## Ca2Pd4Zn3 (space group C2/m)
ML-r2SCAN results
Poisson ratio (ν): 0.347

## CrSbP (space group #12)
ML-r2SCAN results
Poisson ratio (ν): 0.219